crystal & space group & case & theory & remark & result \\
\hline
NaGaGe2O6 & C2/c & - & ML-r2SCAN & - & electron polaron mass 0.5 m_e \\
DyY2Al3Mo3C3 & R3m & - & ML-r2SCAN & - & absorption of a small sphere in water (700 to 1350 nm) 5.3 μm²/μm³ \\
Sr2H3Cl & P-3m1 & - & ML-HSE06 & - & electronic polarisability 12 Å³ per formula unit \\
C9H13NO3 & P-1 & - & ML-r2SCAN with spin–orbit coupling & - & valence spin splitting 0.0 meV \\
AlGaN2(100) (Pmc21) [wurtzite (11-20)] covered by CdF2(110) (Fm-3m) & - & - & ML-r2SCAN+rVV10 with HSE06 band edges & - & conduction offset (film less substrate) -2.5 eV \\
ordered Sr0.8Ca1.2NiSbN & R-3m & - & ML-r2SCAN & - & formation energy with spin-orbit coupling -0.9 eV/atom \\
Ca7Dy14Ti8Si15 & I41md & - & ML-r2SCAN & - & bulk over shear modulus 1.5 \\
Zr4MoIr3 & I4/mmm & - & ML-r2SCAN & - & predicted band gap with spin-orbit coupling 0.0 eV \\
Al4In5CuSeS11 & P-42m & - & ML-r2SCAN+rVV10 & - & highest longitudinal phonon frequency at gamma 495 cm-1 \\
Pr6SnP2Se3 & Pmm2 & - & ML-r2SCAN+rVV10 & - & interband ε2 (0.5 eV) 13 \\
SrCa3Ge2 & Pmc21 & Fe on Ge's site & ML-HSE06 & further charges may be stable & transition level below conduction band (0/-1) 0.2 eV \\
RuSi(100) (P213) covered by MoSi2(101) (I4/mmm) & - & - & ML-r2SCAN+rVV10 & - & interface dipole 0.5 eV \\
Ca2Pd4InGe3 & P-4m2 & - & ML-r2SCAN & - & elastic constant (C66) 23 GPa \\
Pd3CoAs & Pmc21 & - & ML-r2SCAN & - & resistivity times mean free path along worst axis 30 ×10⁻¹⁶ Ω m² \\
CaMnHfF6 & P21/c & - & ML-r2SCAN+U & - & magnetisation 0.02 T \\
Cd3Ag7Bi2As3 & I41/amd & - & ML-r2SCAN & - & rms Fermi velocity 6.6 ×10⁵ m/s \\